These calculated values have been blurred a little, so none is exact

| formula | symmetry | case | method | remark | result |
|---|---|---|---|---|---|
| α-Al2O3 | - | C_Al substitutional defect as a nearest neighbour of Ge on the Al sublattice | approximate HSE06 | - | depth of the +1/0 level below the CBM 3.29 eV |
| monoclinic HfO2 | P21/c | complex of a Nb_Hf substitution and a H atom at an interstitial site | approximate HSE06 | - | E_C − ε(0/-1) 1.17 eV |
| 4H-SiC | - | vacancy on the Si sublattice with an extra H atom between lattice sites as its nearest neighbour | approximate HSE06 | v_Si–H_i can rearrange into a lower defect | charge transition level (-1/-2) below the conduction band minimum 0.69 eV |
| wurtzite AlN | - | C_N-Zr_Al complex | approximate HSE06 | - | transition level below conduction band (+3/+1) 5.37 eV |